Estimates, from a fitted model

Columns: ML-estimated modulus of elasticity [GPa]; ML-estimated room-temperature thermal conductivity [W/m·K]; ML-estimated bulk modulus B [GPa]
Zr0.2425Hf0.7275Se2 (zirconium hafnium selenide), 56, 3.76, 36.1
Dy-Pd-Au compound DyPd4Au, 158, 28.6, 158
InGaTe3 (indium gallium telluride), 37.0, 0.93, 27.8
Ba2AgAlGe2, 67, 1.04, 44.2
Ca2Ag7 (R-3m), 62, 79, 67
Mn2PbO4 (manganese lead oxide), 124, 1.95, 104
Sr2AlC (strontium aluminum carbide), 55, 2.72, 39.7
Na2CdCl4(H2O)2, 24.8, 0.90, 21.0
Ce2TeC3, 96, 4.01, 74
Nb5O3, 295, 24.3, 239
Nd4Mn1.395Mo0.155Ag1.25Ge4, 110, 1.58, 81
La-Sn compound LaSn2, 78, 11.8, 55
IrPO4, 152, 14.5, 107
Ti0.3V0.7C (titanium vanadium carbide) (#225), 476, 29.6, 268
Hf0.3Zr0.7N0.935 (hafnium zirconium nitride), 390, 63, 237
Cd3Sb1.5Bi0.49Ir0.0096Ru0.0004 (#164), 33.6, 0.66, 45.6